Estimated by a model fitted to DFT

crystal  method  remark  separation work [J m-2]
K2HgO2(001) covered by HgF2(110)  ML-r²SCAN+rVV10  -  0.69
Imm2 Cu2SnTe3(121) on R-3 ZnPtF6(01-12)  ML-r²SCAN+rVV10  this method failed a lab check: work of separation  0.63
HgIn(10-14) covered by ErSb(100)  ML-r²SCAN+rVV10  -  1.03
CoSi2(110) covered by PtGe2(110)  ML-r²SCAN+rVV10  -  2.04